| Formula | Space group | System | Functional | Remark | Result |
|---|---|---|---|---|---|
| ThW6Se6S2(11-20) slab | R-3 | from the bulk band edges | ML-r2SCAN+rVV10 | - | E_vac − E_VBM 5.22 eV |
| sodium gallium aluminum oxide Na3GaAl2O6 | C2/m | - | ML-r²SCAN | - | effective mass of holes 3.14 mₑ |
| zirconium magnesium germanide ZrMg4Ge3 | P4/mmm | - | ML-r²SCAN | - | shear modulus G 39.1 GPa |
| GaSb/InxAl1−xSb (x = 0.5625) grown on InAs(001) | - | - | ML-HSE06 with spin–orbit coupling | this method failed a lab check | conduction band lineup (In0.5625Al0.4375Sb measured from GaSb) 0.28 eV |
| Ge/In0.3125Al0.6875As0.3125P0.6875 grown on AlAs0.625P0.375(001) | - | - | ML-HSE06 with spin–orbit coupling | this method failed a lab check | valence band lineup (Ge measured from In0.3125Al0.6875As0.3125P0.6875) 1.27 eV |
| cadmium zinc telluride CdZn2Te3 | R3m | - | ML-HSE | - | estimated energy band gap 1.89 eV |
| Hf6Al4Fe4Ge5 | I4/mmm | - | ML-r²SCAN | - | B_0 137 GPa |
| ZnGe(AsO4)2 | P1 | - | ML-HSE | - | estimated energy band gap 4.14 eV |
| ZrCd3WO8 | P-1 | - | ML-r2SCAN+rVV10 | - | ΔH_f -2.21 eV per atom |
| Na4SnGeSe5 | F-43m | T = 300 K | ML-r2SCAN+rVV10 | - | isotopically pure lattice thermal conductivity 0.61 W m-1 K-1 |
| lanthanum silver magnesium arsenide LaAgMgAs2 | P3m1 | - | ML-r²SCAN | - | effective mass of holes 0.42 mₑ |
| Hf-Zr-Pt-Sn compound HfZrPt2Sn2 | Pm | - | ML-r²SCAN | - | B_0 149 GPa |
| Na2Se2O7 | C2 | - | ML-HSE | - | estimated energy band gap 5.27 eV |
| a-Fe90Zn7Sb3 | - | - | ML-r²SCAN | a learned potential made the glass | formation energy per atom 0.12 eV per atom |
| RbZn3H2OF10 | P21 | - | ML-r²SCAN | - | effective mass of holes 7.9 mₑ |
| copper indium scandium sulfide CuInScS4 | Imma | (110) surface | ML-r2SCAN+rVV10 | - | surface formation energy 0.63 J/m^2 |